These calculated values have been blurred a little, so none is exact

## monoclinic HfO2 (P21/c), In on Hf's site next to N on O's site
approximate HSE06 results
association energy (> 0 is attractive) for (In$_{Hf}$-N$_{O}$)$^{3+}$ from In$_{Hf}^{-}$ + N$_{O}^{4+}$: 1.6 eV